At the ML-r2SCAN meta-GGA level, Ca4La3Hg6Pd9 (P3) shows a modulus of elasticity in shear of 20.3 GPa.
According to ML-r2SCAN meta-GGA, La2Sc4TiAlAu3 (Cmmm) has a modulus of elasticity in shear of 28.3 GPa.
At the ML-r2SCAN+rVV10 level, Ba30Fe3Co2P10 (Pm-3m) shows a modulus of elasticity in shear of 11.3 GPa.
According to ML-r2SCAN meta-GGA, Cs2Mg(H2As2O7)2·2H2O (P-1) has a modulus of elasticity in shear of 11.7 GPa.
At the ML-r2SCAN+rVV10 level, C13H16FN5O2S2 (P-1) shows a modulus of elasticity in shear of 5.8 GPa.
At the ML-r2SCAN meta-GGA level, Zr10C6As5 (P63/mmc) shows a modulus of elasticity in shear of 104 GPa.
At the ML-r2SCAN meta-GGA level, BaPd4Al4 (I4/m) shows a modulus of elasticity in shear of 31.9 GPa.
At the ML-r2SCAN meta-GGA level, Ca3Ru2Ge4 (P2/m) shows a modulus of elasticity in shear of 40.3 GPa.
At the ML-DFT-LDA level, Ba6In18Sn8Pt5 (P31m) shows a modulus of elasticity in shear of 25.4 GPa.
According to ML-DFT-LDA, Cs2K2ZnIn2As4 (Pccm) has a modulus of elasticity in shear of 12.1 GPa.
At the ML-r2SCAN+U level, Ba3ScCrO6 (R-3c) shows a modulus of elasticity in shear of 59 GPa.
According to ML-r2SCAN meta-GGA, K3Au4Te4 (Pbam) has a modulus of elasticity in shear of 10.4 GPa.
According to ML-r2SCAN+rVV10, Rb2AlOHF5 (P2) has a modulus of elasticity in shear of 16.5 GPa.
According to ML-r2SCAN meta-GGA, LiAg3Ir4O8 (R-3m) has a modulus of elasticity in shear of 35.5 GPa.
At the ML-r2SCAN meta-GGA level, AlY3Zr2Ta2N10 (Pm) shows a modulus of elasticity in shear of 110 GPa.
At the ML-r2SCAN meta-GGA level, Ac3LaY12Te16F4 (P2) shows a modulus of elasticity in shear of 27.6 GPa.
At the ML-r2SCAN+rVV10 level, dibasic lead sulfate (P21/m) shows a modulus of elasticity in shear of 14.9 GPa.
At the ML-r2SCAN+rVV10 level, Rb2Sc4Mn6Pt3O2 (P-4) shows a modulus of elasticity in shear of 26.9 GPa.
At the ML-r2SCAN meta-GGA level, VRu3 (P63/mmc) shows a modulus of elasticity in shear of 117 GPa.
According to ML-r2SCAN meta-GGA, GeIrPd (Cmc21) has a modulus of elasticity in shear of 59 GPa.
At the ML-r2SCAN meta-GGA level, La3Cu2Zn2As4 (P-3m1) shows a modulus of elasticity in shear of 41.7 GPa.
At the ML-r2SCAN meta-GGA level, Si6B9Pd15Pt10 (I4/mcm) shows a modulus of elasticity in shear of 57 GPa.
According to ML-r2SCAN meta-GGA, Mg3CuTe4 (P-43m) has a modulus of elasticity in shear of 8.7 GPa.
At the ML-r2SCAN meta-GGA level, NaDyS2 (R-3m) shows a modulus of elasticity in shear of 33.9 GPa.
According to ML-r2SCAN meta-GGA, Sr2Pt3Ge (R-3m) has a modulus of elasticity in shear of 38.0 GPa.
At the ML-r2SCAN meta-GGA level, ScZrNiRu (F-43m) shows a modulus of elasticity in shear of 51 GPa.
According to ML-DFT (PBEsol), Ni3Cu2 (C2/m) has a modulus of elasticity in shear of 82 GPa.
According to ML-r2SCAN+U, Bi2ZnFeN6 (R3) has a modulus of elasticity in shear of 32.8 GPa.
At the ML-r2SCAN+U level, Mn3OF6 (P1) shows a modulus of elasticity in shear of 30.5 GPa.
According to ML-r2SCAN meta-GGA, NbCo3C (Pm-3m) has a modulus of elasticity in shear of 109 GPa.
According to ML-r2SCAN meta-GGA, ZrNbRh6 (Fm-3m) has a modulus of elasticity in shear of 144 GPa.
According to ML-r2SCAN+rVV10, Ba3NTe (P63/mmc) has a modulus of elasticity in shear of 12.4 GPa.